Surrogate-model predictions

At the ML-estimated HSE06 level, the Mn_La-H_i complex in rhombohedral LaAlO3 (R-3c) shows a binding energy associated with Mn_La(+1) + H_i(+1) → Mn_La–H_i(+2) of 0.51 eV. At the surrogate HSE06 level, Li occupying one Ge site and Sn occupying one Ge site side by side in SiGe, ordered as zinc blende (the real alloy is random) shows a binding energy (positive if they attract) (between neutral defects) of 0.31 eV. According to estimated HSE06, one As atom in place of a host Hf atom next to Al occupying one Hf site in Hf0.5Zr0.5O2 in hafnia's polar orthorhombic form, with Hf and Zr in alternate (001) planes has an energy lowering upon pairing, Al_Hf(0) + As_Hf(+1) → Al_Hf–As_Hf(+1) of 0.42 eV. According to ML-predicted HSE06, the Mg_Zr-Ti_Si complex in ZrSiO4 (I41/amd) has an energy lowering upon pairing, Mg_Zr(-2) + Ti_Si(-1) → Mg_Zr–Ti_Si(-3) of -0.53 eV.